| compound | space group | functional | predicted band gap [eV] |
|---|---|---|---|
| BeIn2SiN4 | I-42m | ML-r2SCAN | 1.78 |
| ScHf3Mn8 | Cm | ML-r2SCAN | 0.00 |
| Cs₈La₈GdY₇ | P6̄2m | ML-r2SCAN | 0.00 |
| Ta₂₇Se₅₀ | P1 | ML-r2SCAN | 0.00 |
| SiGe₄Bi₂Te₁₀ | P1 | ML-TASK | 0.87 |
| Y₆Ag₅S₇ | P1 | ML-r2SCAN | 0.00 |
| Ni₅ZnAl₆ | Cmmm | ML-r2SCAN | 0.00 |
| SrCu₂Sn | Fm3̄m | ML-r2SCAN | 0.00 |
| La₄VHf₄N₁₀ | I4/mmm | ML-r2SCAN | 0.00 |
| Y₂CoSe | Cmcm | ML-r2SCAN | 0.00 |
| TiGe4Al3 | I4/mmm | ML-r2SCAN | 0.00 |
| CaBeCoCN₃ | P4̄m2 | ML-r2SCAN | 0.37 |